Estimates, from a fitted model

For each compound: ML-estimated highest zone-center phonon frequency [cm⁻¹]; ML-estimated enthalpy of formation from the elements [eV/atom]; ML-estimated melting temperature [kelvin]; ML-estimated thermal conductivity [W/(cm K)]
Cs2AgCl2I: 201 -1.6 718 0.00272
KTa(SiTe3)3: 458 -0.38 954 0.0065
Pt3Sb: 181 -0.33 1454 0.0349
KLiMoO$_4$: 925 -2.3 1036 0.0195
CuIn$_{0.1}$Al$_{0.9}$Se$_2$ (I$\bar{4}$2d, no. 122): 376 -0.75 1380 0.0242
Mn$_9$Ga$_2$Ge$_6$Te$_{23}$: 248 -0.36 959 0.0117
AuNO: 1443 0.25 551 0.0272
Re$_6$BI$_{12}$: 495 -0.14 928 0.0105
Na3ErSb2: 190 -0.72 1228 0.0150
Nb$_{0.47}$Hf$_{0.53}$As: 266 -0.9 2190 0.089
Al$_2$Ga$_4$Se$_3$S$_6$: 464 -1.1 1323 0.0179
KBaC$_3$N$_3$O$_3$: 1760 -1.2 797 0.0200
Zr$_{0.89}$Cd$_{0.11}$O$_2$: 741 -3.6 2276 0.0324
TbNiO$_2$: 578 -2.5 1997 0.0492
Co$_3$PO$_6$: 1032 -1.8 1591 0.0390
SmSbO4: 749 -2.7 2006 0.052
Mg$_{2.33}$Co$_{11.67}$As$_7$: 361 -0.31 1314 0.0211
GeAs$_2$S$_4$: 422 -0.24 670 0.0166
Ag$_3$GaS$_3$: 365 -0.40 1010 0.00343
RbTaGe3S9 (P-6c2): 485 -0.74 1139 0.0096
CaGd3GaMoO10: 801 -3.1 1831 0.0138
MgSiAg2S4: 528 -0.8 1221 0.0052
In$_{0.1}$Ga$_{0.9}$As: 270 -0.39 1332 0.119
ErPt$_{2.85}$Ni$_{0.15}$: 212 -0.9 2190 0.218